Rough figures, taken from calculations and perturbed at random

With approximate HSE06, we obtain for a nearest-neighbor pair of substitutional Zn on the Ga sublattice and a Ca atom occupying a Ga site in hexagonal GaN (remark: the host may rearrange around Ca_Ga–Zn_Ga(+1)) a binding energy evaluated at the valence band's top of 0.75 eV. With approximate HSE06, we obtain for Mg on Hf's site next to Ta on Hf's site in polar orthorhombic HfO2 (remark: the host may rearrange around Mg_Hf(0)) a binding energy with pair and constituents neutral of 4.71 eV.